Calculated results with some random noise added

compound  symmetry  case  theory  result
4H-SiC  P63mc  Ga on Si's site next to interstitial F  approximate HSE06  neutral binding energy 2.14 eV
cubic diamond (C)  -  complex of an O_C substitution and a C vacancy  approximate HSE06  binding energy (positive if they attract) (O_C(+1) + v_C(0) → O_C–v_C(+1)) 4.91 eV
α-quartz SiO2  -  nearest-neighbor pair of a N_O substitution and substitutional Al on the Si sublattice  approximate HSE06  binding energy (positive if they attract) (Al_Si(-1) + N_O(-1) → Al_Si–N_O(-2)) -2.28 eV
wurtzite GaN  -  nearest-neighbour pair of one Mg atom in place of a host Ga atom and Mg at a site normally held by Ga  approximate HSE06  equilibrium binding energy at the conduction band's bottom -0.29 eV